# Surrogate-model predictions for materials that may not exist (not calculations)

When the interface of LaxBi1−xScO3 (x = 0.5) with SrSnO3, (001) orientation, at the in-plane lattice constant of Ba0.5Pb0.5TiO3 is calculated with an ML model of a dielectric-dependent hybrid + SOC (remark: this method failed a lab check), the VBM of La0.5Bi0.5ScO3 relative to SrSnO3 is 1.60 eV.

We ran ML-r²SCAN on a Li5MgPb3(10-11) slab [P63/mcm] and found that its surface energy σ is 0.54 J m-2.

We ran ML-r²SCAN on ScIn(LaO3)2 [R-3] and found that its CBM effective mass is 1.46 m_0.

When Cs2MnBr5 [P4/mmm] is calculated with ML-r2SCAN+U, the predicted E_gap is 0.52 eV.

We ran ML-HSE on ZnV2O6 [C2/c] and found that its ε∞ is 3.95.

We ran ML-r2SCAN+rVV10 on Cd3MgTe4 [P-43m] and found that its average linear thermal expansion coefficient at 300 K is 4.9 ×10⁻⁶ K⁻¹.

When Cs2PuFeBr8 [P21] is calculated with ML-r2SCAN+U, the predicted E_gap is 1.20 eV.

We ran ML-r²SCAN on Ag2HfS3 [Cmce] and found that its hole effective mass is 0.71 m_0.

When MgTiO3 (magnesium titanate) [R-3c] is calculated with ML-r²SCAN, the ΔEf is -3.18 eV per atom.

When AgTiCoO4 [P2/c] is calculated with ML-HSE, the predicted E_gap is 2.93 eV.

When Pd4Pt3Sn [P4/mmm] is calculated with ML-r²SCAN, the ΔEf is -0.25 eV per atom.

When a BaSb2(V2O7)2(01-1) slab [P-1] (from the bulk band edges) is calculated with ML-HSE, the IP is 7.94 eV.

We ran ML-r2SCAN with HSE06's shift on amorphous Y61Si32Zr7 oxide (remark: a learned potential made the glass; this method failed a lab check) and found that its predicted Tauc band gap is 5.76 eV.

We ran ML-r²SCAN on a Sn4Ba2O(31-1) slab [C2/m] and found that its work function is 3.34 eV.

When an Y2Rh3Ge(11-26) slab [R-3m] is calculated with ML-r²SCAN, the O adsorption energy (r2SCAN) is -1.69 eV.

When amorphous Ta0.51Si0.49O1.13N0.75 is calculated with an ML model of a learned potential, the mass density is 5.46 g cm⁻³.